Estimates, from a fitted model

# ML-estimated formation enthalpy per atom [eV/atom]; ML-estimated bulk modulus [GPa]; ML-estimated atomic volume Ω [Å³]; ML-estimated Debye temperature θ_D [K]
Ca$_2$Nb | 0.09 33.4 31.7 221
K$_2$SrO$_2$ | -2.02 46.6 19.94 336
Li$_2$Tb$_2$V$_2$CO$_{11}$ | -2.77 87 12.08 425
Al$_3$MnF$_{11}$ | -3.69 93 12.27 554
La$_2$Hf$_3$N$_6$ | -1.82 164 14.75 408
Ba$_2$Sn$_2$P | -0.87 36.1 34.0 195
Ba$_3$Sb$_2$O$_8$ | -2.52 75 16.35 309
IrSiO$_4$ | -1.88 234 10.17 519